Estimated by a model fitted to DFT

formula  functional  remark  separation work [J m-2]
NbGe2(0001)/K2Te(111) junction  ML-predicted r2SCAN+rVV10  this method failed a lab check: work of separation  0.4